Estimated by a model fitted to DFT

Pm-3m BaNbO3(100) on P6/mmm SrAg5(10-10) / ML-predicted r2SCAN+rVV10 / work of separation 1.18 J/m2
Fd-3m Ge(100) on Fm-3m Mg2Sn(110) / ML-predicted r2SCAN+rVV10 / work of separation 1.49 J/m2
SrHg(110) [Pm-3m] on a Cu3TaSe4(110) [P-43m] substrate / ML-predicted r2SCAN+rVV10 (remark: this method failed a lab check: work of separation) / work of separation 1.24 J/m2
Fm-3m Rb2Se(110) on Pm-3m BaZrO3(110) / ML-predicted r2SCAN+rVV10 / work of separation 0.81 J/m2
WN(0001) [P-6m2] on a Si3N4(10-10) [P63/m] substrate / ML-predicted r2SCAN+rVV10 (remark: this method failed a lab check: work of separation) / work of separation 3.91 J/m2
Ta3AlC2(0001) [P63/mmc] on a ScNi2(111) [Fd-3m] substrate / ML-predicted r2SCAN+rVV10 / work of separation 4.99 J/m2
TbTe(100) [Fm-3m] on a Tm2O2S(0001) [P-3m1] substrate / ML-predicted r2SCAN+rVV10 (remark: this method failed a lab check: work of separation) / work of separation 1.1 J/m2
P42/mnm CoGa3(001) on F-43m InP(100) / ML-predicted r2SCAN+rVV10 (remark: this method failed a lab check: work of separation) / work of separation 2.64 J/m2
PdHg(101) [P4/mmm] on a BaCl2(001) [Pnma] substrate / ML-predicted r2SCAN+rVV10 (remark: this method failed a lab check: work of separation) / work of separation 0.44 J/m2
NbC(100) [Fm-3m] on a Ba4As2O(001) [I4/mmm] substrate / ML-predicted r2SCAN+rVV10 (remark: this method failed a lab check: work of separation) / work of separation 0.77 J/m2
Pt2Si(101) [I4/mmm] on a W(100) [Pm-3n] substrate / ML-predicted r2SCAN+rVV10 / work of separation 4.26 J/m2
Cd(10-10) [P63/mmc] on a Pt(111) [Fm-3m] substrate / ML-predicted r2SCAN+rVV10 / work of separation 2.95 J/m2
Mo2C(010) [Pbcn] on a Mg3Sb2(0001) [P-3m1] substrate / ML-predicted r2SCAN+rVV10 (remark: this method failed a lab check: work of separation) / work of separation 2.39 J/m2
Fm-3m PtIn2(111) on P-3m1 ZrSe2(0001) / ML-predicted r2SCAN+rVV10 (remark: this method failed a lab check: work of separation) / work of separation 0.59 J/m2
MgPd(110) [Pm-3m] on a TaN(10-11) [P-62m] substrate / ML-predicted r2SCAN+rVV10 / work of separation 2.36 J/m2
BAsO4(100) [I-4] on a CaO(100) [Fm-3m] substrate / ML-predicted r2SCAN+rVV10 / work of separation 0.52 J/m2
TiSi2(021) [Cmcm] on a Sr2NBr(0001) [R-3m] substrate / ML-predicted r2SCAN+rVV10 (remark: this method failed a lab check: work of separation) / work of separation 0.24 J/m2
Mn5Ge3(10-10) [P63/mcm] on a MnBi(10-10) [P63/mmc] substrate / ML-predicted r2SCAN+rVV10 / work of separation 1.47 J/m2
NbAs(101) [I41md] on a Nb2B3(010) [Cmcm] substrate / ML-predicted r2SCAN+rVV10 / work of separation 3.48 J/m2
P63/mmc GaS(0001) on P63mc BeO(11-20) / ML-predicted r2SCAN+rVV10 / work of separation 0.3 J/m2
Ta3AlC2(0001) [P63/mmc] on a Zr5Al3C(0001) [P63/mcm] substrate / ML-predicted r2SCAN+rVV10 / work of separation 4.4 J/m2
Im-3m Ta(100) on R-3m RbNdSe2(10-14) / ML-predicted r2SCAN+rVV10 (remark: this method failed a lab check: work of separation) / work of separation 1.35 J/m2
PaN(100) [Fm-3m] on a TiN(100) [Fm-3m] substrate / ML-predicted r2SCAN+rVV10 / work of separation 1.97 J/m2
PrMg2(111) [Fd-3m] on a Co(100) [Fm-3m] substrate / ML-predicted r2SCAN+rVV10 / work of separation 3.2 J/m2
Pm-3m ZrRu(110) on R-3m PdCoO2(0001) / ML-predicted r2SCAN+rVV10 / work of separation 5.28 J/m2
Fm-3m PtSn2(110) on I4/mcm Zr2Ni(110) / ML-predicted r2SCAN+rVV10 / work of separation 2.9 J/m2
Ni3S2(21-31) [R32] on a Ta2Ni(101) [I4/mcm] substrate / ML-predicted r2SCAN+rVV10 / work of separation 3.65 J/m2
Nb3Se4(10-10) [P63/m] on a LaYO3(001) [Pnma] substrate / ML-predicted r2SCAN+rVV10 (remark: this method failed a lab check: work of separation) / work of separation 1.3 J/m2
P63/mmc V2AlC(0001) on Fm-3m LiCl(100) / ML-predicted r2SCAN+rVV10 (remark: this method failed a lab check: work of separation) / work of separation 0.57 J/m2
ZrTe(10-11) [P-6m2] on a Ta5Si3(101) [I4/mcm] substrate / ML-predicted r2SCAN+rVV10 / work of separation 3.43 J/m2
YCu5(0001) [P6/mmm] on a Ta(110) [Im-3m] substrate / ML-predicted r2SCAN+rVV10 / work of separation 3.89 J/m2
Pm-3m TmIn3(100) on Pm-3m TiRu(110) / ML-predicted r2SCAN+rVV10 / work of separation 3.1 J/m2